# Output of a DFT surrogate for real and hypothetical materials

With ML-DFT (r2SCAN), we obtain for ZrO2 with a MnPt metal gate, with 4.5 O/nm² at the interface (remark: a learned potential made the glass) a W_sep (unrelaxed) of 3.05 J/m2.
Calculations on Ni7Rh2(0001) (P-31m) with ML-DFT (r2SCAN) yield a workfunction of 4.90 eV.
With ML-DFT (r2SCAN), we obtain for YMo2Zn2 (P-3m1) an E_f of -0.04 eV per atom.
With ML-r²SCAN with HSE06 band edges, we obtain for the Ge(110)–NiSi interface (remark: this method failed a lab check) an n-type SBH of 0.54 eV.
Calculations on amorphous SiBOH (atomic ratio Si:B:O:H = 57:29:4:10, 2.474 g/cc) with ML-r²SCAN+rVV10 (remark: a learned potential made the glass) yield a Young's modulus of elasticity of 140 GPa.
With ML-DFT (r2SCAN), we obtain for Hf5Ge2N8(210) (Cmmm) a workfunction of 3.57 eV.
With ML-r²SCAN+rVV10, we obtain for MgEu2Cl6 (Imm2) an E_f of -2.60 eV per atom.
With ML-r²SCAN+rVV10, we obtain for Tl(0001) on a ThO2(111) (fluorite structure) substrate (remark: this method failed a lab check) an interfacial cleavage energy of 0.49 J/m2.
With an ML model of a learned potential, we obtain for amorphous As57Al43 oxynitride with 22% N a density (d) of 3.68 g/cm³.
Calculations on the F-terminated diamond(110)–Mo3Si interface with ML-DFT (r2SCAN) yield an interfacial energy γ of -2.33 J/m2.
With ML-r²SCAN+rVV10, we obtain for Nb2ZnOs3 (P312) a bulk modulus of 282 GPa.
Calculations on amorphous AsTeS (atomic ratio As:Te:S = 14:37:49) with ML-r²SCAN with HSE06's shift (remark: a learned potential made the glass; this method failed a lab check) yield a predicted Tauc optical gap of 0.89 eV.